- MgHf₂Sn [C2]: ML-r2SCAN Drude plasma energy ħΩ_p 2.9 eV
- Y3Hf4ScAg4S16 [Imma]: ML-r2SCAN m_h 0.8 m_0
- SbSe [C2/m]: ML-r2SCAN (remark: without LO-TO splitting) top zone-centre optical mode 212 cm-1
- silinaite (NaLiSi₂O₅·2H₂O): ML-HSE06 high-frequency dielectric constant 2.3
- TaB (101) (CrB structure) covered by Au (001): ML-r²SCAN+rVV10 (remark: this method failed a lab check) W_sep 3.1 J/m²
- C49 zirconium disilicide, vacancy-mediated Si self-diffusion, path: the easiest: ML-r²SCAN on a learned potential's paths migration barrier 0.3 eV
- interface of InₓAl₁₋ₓAs (x = 0.5625) with ZnS₁₋ₓSeₓ (x = 0.8125) on a (110) Ge substrate: ML-HSE06+SOC (remark: this method failed a lab check) conduction band step from In₀.₅₆₂₅Al₀.₄₃₇₅As to ZnS₀.₁₈₇₅Se₀.₈₁₂₅ 0.1 eV
- interface of β-AlInₓGa₁₋ₓO₃ (x = 0.5) with β-(AlₓGa₁₋ₓ)₂O₃ (x = 0.75) on a (010) β-Al₀.₅In₀.₅GaO₃ substrate: an ML model of a dielectric-dependent hybrid+SOC (remark: this method failed a lab check) valence band step from β-Al₁.₅Ga₀.₅O₃ to β-AlIn₀.₅Ga₀.₅O₃ 0.1 eV
- interface of GaAs₁₋ₓSbₓ (x = 0.5) with AlSb on a (001) InP₀.₆₂₅Sb₀.₃₇₅ substrate: ML-HSE06+SOC (remark: this method failed a lab check) conduction band step from GaAs₀.₅Sb₀.₅ to AlSb 0.9 eV
- amorphous Si42Al39La19 oxide: an ML model of a learned potential density ρ 3.3 g/cm^3
- Zr₁₁O₆ [P31m]: ML-r2SCAN heat of formation -2.1 eV/atom
- AlSi₂GeP₃ [I4̄m2]: ML-r2SCAN high-frequency dielectric constant 11
- orthorhombic Zn₂SnO₄ (001) [spinel (100)] on tetragonal Sr₄As₂O (001): ML-r²SCAN+rVV10 (remark: this method failed a lab check) W_sep 1.7 J/m²
- Cu₃AuS₂ (101̄1) surface [R32], from the bulk band edges: ML-HSE06 ionization potential (IP) 5.9 eV
- GaN (gallium mononitride) [P6₃mc], vacancy-mediated Ga self-diffusion, ion charge: 3, path: the easiest: ML-r²SCAN on a learned potential's paths migration barrier 2.0 eV
- Sc₄Mn₂Cu₆Si₅Ni₃ [P6₃/mmc]: ML-r2SCAN predicted E_g 0.0 eV
- NiTc on amorphous Al2O3: ML-r2SCAN (remark: a learned potential made the glass; this method failed a lab check) effective work function (EWF) 4.4 eV
- cubic HfB₁₂ (100) on orthorhombic MgSiN₂ (010): ML-r²SCAN+rVV10 (remark: this method failed a lab check) W_sep 3.2 J/m²
- Rb₃Ce₂ScTe₆ [C2/m]: ML-r²SCAN+rVV10 heat of formation -1.6 eV/atom
- cation-ordered rock-salt Li₃NbO₄ (110) grown on orthorhombic P (010): ML-r²SCAN+rVV10 with HSE06 band edges valence band step from P to Li₃NbO₄ -2.8 eV
- Tm₇P₃S₆ (21̄1̄2) surface [P3̄1m]: an ML model of the study of adsorption in HSE06+D4 (starting from r²SCAN+rVV10's structures) ΔE_S* (HSE06+D4) -0.8 eV
- Sr₃Ac₃Mg₂NiRu₃O₁₈ [P1̄]: ML-r2SCAN compression modulus 155 GPa
- Ta₂ON₂ [Ibca]: ML-r2SCAN heat of formation -1.7 eV/atom
- CaPt₄P₆ [C2/c], V_P⁰ center, phosphorus-rich environment: ML-r2SCAN formation energy 3.6 eV